Estimates for ideal, clean interfaces

- Li(110)/FeSi-type RhSi(110) interface: ML-r²SCAN+rVV10 (remark: this method has passed no lab check, and failed one on pairs that react) work of interfacial separation per unit area 2.4 J/m^2
- F-43m InSb(100) covered by Pnnm Pd2B(010): ML-r²SCAN+rVV10 (remark: this method failed a lab check: work of separation) interface separation energy 1.7 J/m^2
- P-3m1 Rb2PtC2(11-20) on Cmcm NaAlF4(010): ML-r²SCAN+rVV10 interface separation energy 0.4 J/m^2
- P42/mnm CoF2(101) on R-3 NaBiO3(0001): ML-r²SCAN+rVV10 interface separation energy 0.5 J/m^2
- Rh(001)/La-terminated X1 oxyorthosilicate-type La2SiO5(010) interface: ML-r²SCAN+rVV10 (remark: this method failed a lab check: a work of adhesion's change between two substrates) work of interfacial separation per unit area 1.3 J/m^2
- Pa-3 RuTe2(110) covered by Fm-3m Na2Se(110): ML-r²SCAN+rVV10 interface separation energy 0.6 J/m^2
- P63mc AlN(11-20) on C2/c Nb2O5(001): ML-r²SCAN+rVV10 interface separation energy 1.3 J/m^2
- Cmcm Ta3N5(001) covered by Fm-3m Co(111): ML-r²SCAN+rVV10 (remark: this method failed a lab check: work of separation) interface separation energy 2.2 J/m^2